Machine-learning estimates for known or invented materials (not simulated directly):

Crystal, Symmetry, Case, Method, Result
Fe₃MgC, R-3m, (10-11) surface, ML-DFT-r2SCAN, r²SCAN ΔE_ads(O) -1.3 eV
Ti4BN2, C2/m, (10-1) surface, ML-RPBE, RPBE adsorption energy of N -2.4 eV
ScRh₃Sb, I4mm, (001) surface, an ML model of the study of adsorption in HSE06 (starting from r2SCAN+rVV10's structures), ΔE_ads(CO) at the HSE06 level -2.5 eV
MoP, Fm-3m, (100) surface, ML-RPBE, RPBE adsorption energy of Cl -0.7 eV
Mn₂AlGe, Fm-3m, (110) surface, "ML-BEEF-vdW, on RPBE's structures", BEEF-vdW-computed energy of adsorption for CO -1.2 eV
YTi₂Al₃C₅, P6₃/mmc, (0001) surface, ML-RPBE, ΔE_ads(HCOO) at the RPBE level -2.9 eV
barium zirconate (BaZrO₃), Amm2, (010) surface, an ML model of the study of adsorption in HSE06+D4 (starting from r2SCAN's structures), HSE06-D4 E_ad of O 2.0 eV
CuAuTe2, C2/m, (100) surface, ML-RPBE, RPBE adsorption energy of H 0.5 eV
Ni₃Rh, Pm-3m, (111) surface, ML-RPBE, RPBE adsorption energy of H -0.4 eV
HfZr₁₁Ta₁₁WC₁₂, P-1, (011) surface, ML-DFT-r2SCAN, r²SCAN ΔE_ads(S) -3.9 eV
Mo₃SnB₂, I-4m2, (001) surface, an ML model of the study of adsorption in HSE06+D4 (starting from r2SCAN's structures), HSE06-D4 E_ad of O 0.7 eV
LiBa2GaS4, P21/m, (001) surface, an ML model of the study of adsorption in HSE06 (starting from r2SCAN+rVV10's structures), HSE06 ΔE_ads(S) 0.5 eV
Zr2Ti2Mn2VFeGe4, P-4m2, (112) surface, ML-DFT-r2SCAN, r²SCAN adsorption energy of CO -2.5 eV
KAlGa₂Sn₂Ge₃, P2/c, (010) surface, ML-RPBE, RPBE adsorption energy of H 0.0 eV
ordered Sr₀.₅Ca₂.₅Cu, Immm, (103) surface, ML-RPBE, RPBE adsorption energy of C 2.6 eV
Ca₂Sc₉Al₃Fe₃Ni₁₆, I4/mmm, (001) surface, ML-DFT-r2SCAN, r²SCAN ΔE_ads(H) -0.5 eV